| Compound | Space group | System | Method | Remark | Result |
|---|---|---|---|---|---|
| NbCo4Ir(311) surface | F-43m | - | ML-DFT (r2SCAN) | - | vacuum work function 4.47 eV |
| Mg5Pt | Pnma | neutral vacant magnesium site, magnesium chemical potential at its upper limit | ML-DFT (r2SCAN) | - | E_f 0.87 eV |
| Sc11Se16 | P-4m2 | - | ML-r²SCAN+rVV10 | - | E_form -1.92 eV per atom |
| film of Au (001) on WO3 (−101) (monoclinic tungsten trioxide structure) | - | - | ML-r²SCAN+rVV10 with HSE06 band edges | - | Schottky barrier to the conduction band 0.12 eV |
| Sr5Ce2Cd5Sn3Se20 | Ama2 | - | ML-r²SCAN+rVV10 | - | E_form -1.32 eV per atom |
| Mg4B3N3O4 | P-1 | silicon-on-boron substitution | ML-hybrid DFT (HSE06) | further charges may be stable | acceptor level (0/−) above Ev 3.15 eV |
| YB2/InAlAs2 (110) Schottky junction | - | - | ML-r²SCAN with HSE06 band edges | this method failed a lab check | Schottky barrier to the conduction band 0.46 eV |
| In0.625Al0.375Sb–CdSe0.1875Te0.8125 heterointerface on a (001) CdTe substrate | - | - | ML-HSE06+SOC | this method failed a lab check | electron barrier from In0.625Al0.375Sb into CdSe0.1875Te0.8125 -0.18 eV |